formula & space group & case & functional & remark & result \\
\hline
Ag$_2$BeSnS$_4$ & I-4, tetragonal & Li$_{\mathrm{Be}}$, at the chemical potential limit most favorable to the defect & ML-r2SCAN with HSE06 band edges & further charges may be stable & formation energy with the Fermi level at midgap 0.3 eV \\
Ca$_6$HfO$_8$ & Fm-3m, cubic & Pd$_{\mathrm{Hf}}$ & an ML model of the study of a defect (r2SCAN, against HSE06's band edges, with one trapped carrier's self-interaction removed) & further charges may be stable & E$_f$(defect) at E$_F$ = (E$_V$ + E$_C$)/2 for the most favorable chemical potentials 0.9 eV \\
In$_2$Se$_2$S & P3m1, trigonal & V$_{\mathrm{Se}}$, at the chemical potential limit most favorable to the defect & ML-r2SCAN+rVV10 with HSE06 band edges & further charges may be stable & formation energy with the Fermi level at midgap 0.5 eV \\
silicon monophosphide (SiP) & Cmc2$_1$, orthorhombic & Ti$_{\mathrm{P}}$, at the chemical potential limit most favorable to the defect & ML-r2SCAN+rVV10 with HSE06 band edges & further charges may be stable & formation energy with the Fermi level at midgap 3.2 eV \\